Machine-learning estimates, not calculations

Substitutional Cu on the Si site directly beside Al at a site normally held by Si in 3C-SiC (space group F-43m) was studied in estimated HSE06 (remark: shallow levels aren't counted), where its transition level for 0/-1 relative to the VBM equals 0.48 eV.

Within ML-predicted HSE06, a P_Hf substitution next to Ti in place of one Hf atom in monoclinic HfO2 is found to have an energy released by the reaction P_Hf(+1) + Ti_Hf(+1) → P_Hf–Ti_Hf(+2) of 0.48 eV.